Estimated by a model fitted to DFT

formula & theory & work of separation [J m⁻²] \\
\hline
Fm-3m ScSe(100) on Pm-3m FeRh(110) & ML-estimated r2SCAN+rVV10 & 1.8 \\